Estimates for ideal, clean interfaces

Q: What does estimated r²SCAN+rVV10 give for Fm-3m LaMg3(110) on F-43m GaSb(110) (remark: this method failed a lab check: work of separation)?
A: The interfacial work of separation is 1.6 J/m².

Task: estimate the estimated r²SCAN+rVV10 result for Cmc21 Gd3GaO6(110) on F-43m ZnTe(110).
Answer: interfacial work of separation 0.5 J/m²

Task: estimate the estimated r²SCAN+rVV10 result for I4/mcm W5Si3(100) on Im-3m W(100).
Answer: interfacial work of separation 3.9 J/m²

Q: What does estimated r²SCAN+rVV10 give for a film of BaZnOS(010) (Cmcm) on BaZnF<sub>4</sub>(010) (Cmc2<sub>1</sub>)?
A: The interfacial work of separation is 0.4 J/m².

Task: estimate the estimated r²SCAN+rVV10 result for a film of TiB<sub>2</sub>(0001) (P6/mmm) on CoSn(10-10) (P6/mmm).
Answer: interfacial work of separation 4.4 J/m²

Task: estimate the estimated r²SCAN+rVV10 result for a film of MoSi<sub>2</sub>(110) (I4/mmm) on CoPt(101) (P4/mmm).
Answer: interfacial work of separation 4.2 J/m²

Task: estimate the estimated r²SCAN+rVV10 result for a film of NdHg(111) (Pm-3m) on Ti<sub>2</sub>GaC(0001) (P6<sub>3</sub>/mmc).
Answer: interfacial work of separation 3 J/m²

Task: estimate the estimated r²SCAN+rVV10 result for a film of PbClF(001) (P4/nmm) on BaO<sub>2</sub>(001) (I4/mmm).
Answer: interfacial work of separation 0.3 J/m²

Task: estimate the estimated r²SCAN+rVV10 result for a film of Pa(101) (I4/mmm) on DyH<sub>2</sub>(111) (Fm-3m).
Answer: interfacial work of separation 2.3 J/m²

Task: estimate the estimated r²SCAN+rVV10 result for a film of Er(10-10) (P6<sub>3</sub>/mmc) on ScGe(001) (Cmcm).
Answer: interfacial work of separation 2.3 J/m²

Task: estimate the estimated r²SCAN+rVV10 result for Pnma Ni2Ge(100) on Pm-3m ErMg(110).
Answer: interfacial work of separation 3.2 J/m²

Task: estimate the estimated r²SCAN+rVV10 result for Fd-3m SrPd2(111) on P6/mmm YCu5(0001).
Answer: interfacial work of separation 2.3 J/m²

Q: What does estimated r²SCAN+rVV10 give for a film of RuO<sub>2</sub>(110) (P4<sub>2</sub>/mnm) on BeO<sub>2</sub>H<sub>2</sub>(001) (P2<sub>1</sub>2<sub>1</sub>2<sub>1</sub>) (remark: this method failed a lab check: work of separation)?
A: The interfacial work of separation is 1 J/m².

Task: estimate the estimated r²SCAN+rVV10 result for a film of Nb<sub>4</sub>AlC<sub>3</sub>(0001) (P6<sub>3</sub>/mmc) on Co<sub>3</sub>O<sub>4</sub>(111) (Fd-3m) (remark: this method failed a lab check: work of separation).
Answer: interfacial work of separation 5.1 J/m²

Task: estimate the estimated r²SCAN+rVV10 result for a film of YbPd(110) (Pm-3m) on Ru(0001) (P6<sub>3</sub>/mmc).
Answer: interfacial work of separation 3.1 J/m²

Task: estimate the estimated r²SCAN+rVV10 result for the MoO<sub>2</sub>(100) (tugarinovite structure)/Ni(111) interface (remark: this method has passed no lab check, and failed one on pairs that react).
Answer: interfacial work of separation 2.1 J/m²